ML-HSE06 hybrid DFT predicts that monoclinic Sr₂VIrO₆ (#12) has an ε∞ of 8.9.

ML-r2SCAN with HSE06 band edges gives a MoNi₃ contact on AlAs(001) (remark: this method failed a lab check) a Schottky barrier height for electrons of 0.99 eV.

ML-r2SCAN+rVV10 gives Cu(111) (Fm3̄m)/Li₂S(110) (Fm3̄m) (remark: this method failed a lab check) a work of separation (WoS) of 0.90 J m-2.

ML-r2SCAN+rVV10 gives Fm-3m YP(100) on C2/m Ga2O3(100) (remark: this method failed a lab check) a work of separation (WoS) of 0.76 J m-2.

ML-r2SCAN+rVV10 gives amorphous Ge49Sb16Si11S24 (remark: a learned potential made the glass) a mass per unit volume of 4.39 g/cc.

ML-HSE06 hybrid DFT gives monoclinic Ba₂Mg₁₂In₃Co₂₁ (#14) an estimated E_gap of 0.00 eV.

ML-r2SCAN meta-GGA predicts that tetragonal LaY₂Al (#123) has a bulk modulus K of 43.4 GPa.

ML-r2SCAN meta-GGA gives cubic MnCr₂S₄ (#227) (remark: without LO-TO splitting) a highest-frequency Γ mode without LO–TO splitting of 375 1/cm.

ML-r2SCAN meta-GGA predicts that triclinic Zn₈Be₇AuS₁₆ (#1) has an E_form of -0.94 eV/atom.

ML-HSE06 + spin-orbit coupling gives In0.625Al0.25Ga0.125As/In0.625Ga0.375As on In0.1875Al0.8125As0.5Sb0.5(001) (remark: this method failed a lab check) a barrier height for holes going from In₀.₆₂₅Al₀.₂₅Ga₀.₁₂₅As to In₀.₆₂₅Ga₀.₃₇₅As of -0.13 eV.

ML-DFT (PBEsol) predicts that Mn15Fe2Co12Ni (Pmmm) has a bulk modulus K of 235 GPa.

an ML model of a dielectric-dependent hybrid + spin-orbit coupling gives the SrSnO₃–K₀.₅Ag₀.₅Ta₀.₂₅Nb₀.₇₅O₃ heterointerface grown on Y₀.₅Bi₀.₅GaO₃(001) (remark: this method failed a lab check) a barrier height for holes going from SrSnO₃ to K₀.₅Ag₀.₅Ta₀.₂₅Nb₀.₇₅O₃ of -1.15 eV.

ML-r2SCAN+rVV10 predicts that monoclinic PtIrBr₇ (#14) has a valence-band hole effective mass of 3.6 mₑ.

ML-r2SCAN meta-GGA predicts that orthorhombic Cu₂GeTeS₂ (#44) has a shear modulus of elasticity of 31.5 GPa.

ML-r2SCAN meta-GGA predicts that tetragonal Ni₃PdPt₂ (#123) has a bulk modulus K of 217 GPa.

ML-HSE06 hybrid DFT gives an oxygen self-interstitial (Oᵢ) in tetragonal NdOF (#129) (remark: further charges may be stable; 4f levels left out) a (−/0) acceptor level above the valence band of 2.37 eV.